Output of a DFT surrogate (not simulated directly).

With ML-HSE06, we obtain for ScGa2V8(BO3)11 [R32] an estimated VBM–CBM gap of 2.97 eV.